Rough figures, taken from calculations and perturbed at random

{"compound": "C", "space_group": "Fd-3m", "system": "complex of an As atom occupying a C site and a Mg_C substitution", "method": "approximate HSE06", "binding energy (attraction positive) for As_C(+1) + Mg_C(-2) → As_C–Mg_C(-1) [eV]": 2.07}
{"compound": "wurtzite GaN", "space_group": "P63mc", "system": "Si_Ga substitutional defect paired with a single B atom replacing Ga at nearest-neighbour distance", "method": "approximate HSE06", "binding energy in the neutral charge state [eV]": 0.2}
{"compound": "Hf0.5Zr0.5O2 in hafnia's polar orthorhombic form, with Hf and Zr in alternate (001) planes", "system": "extra H atom between lattice sites immediately neighbouring Sc occupying one Hf site", "method": "approximate HSE06", "remark": "the host may rearrange around Sc_Hf(+1)", "pair binding energy for a Fermi level at the host's own trapped hole's level [eV]": -0.13}
{"compound": "β-Ga2O3", "system": "Hf substituting for Ga next to an extra, interstitial O atom", "method": "approximate HSE06", "binding energy (positive if they attract) (Hf_Ga(+1) + O_i(0) → Hf_Ga–O_i(+1)) [eV]": 0.53}
{"compound": "zinc-blende GaP", "space_group": "F-43m", "system": "nearest-neighbour pair of a single Cd atom replacing Ga and a single H interstitial", "method": "approximate HSE06", "binding energy at E_F = the valence band's top [eV]": 0.78}
{"compound": "monoclinic HfO2", "system": "C_O substitutional defect next to Y occupying one Hf site", "method": "approximate HSE06", "binding energy with pair and constituents neutral [eV]": 3.01}
{"compound": "monoclinic ZrO2", "space_group": "P21/c", "system": "one O atom in an interstitial position next to the O_i defect", "method": "approximate HSE06", "binding energy (positive if they attract) (O_i(-2) + O_i(-2) → O_i–O_i(-4)) [eV]": -0.3}
{"compound": "wurtzite ZnO", "space_group": "P63mc", "system": "nearest-neighbor pair of a Si_Zn substitution and In substituting for Zn", "method": "approximate HSE06", "binding energy when E_F lies at mid-gap [eV]": -0.68}